Machine-learning estimates, not calculations

Crystal & Symmetry & System & Method & Remark & Result \\
\hline
HfZrO4 & Pc & nearest-neighbour configuration of Se substituting for O and Si at a site normally held by O, an ordered alloy & ML-estimated HSE06 & shallow levels aren't counted & +6/+4 ionization level above the VBM 2.38 eV \\
anatase TiO2 & - & vacancy-assisted Zn on Ti sites (with V_Ti) in the -6 charge state & ML-predicted HSE06 & - & energy barrier for diffusion (excluding formation) 2.13 eV \\
molybdenite (MoS2) & P63/mmc & Al_Mo-W_Mo complex & ML-predicted HSE06 & - & fixed-charge binding energy (q = -1) -0.12 eV \\
ceria (CeO2) & Fm-3m & Mg in place of one Ce atom next to a missing Ce atom & surrogate HSE06 & - & binding energy of the complex formed via Mg_Ce(0) + v_Ce(0) → Mg_Ce–v_Ce(0) 1.33 eV \\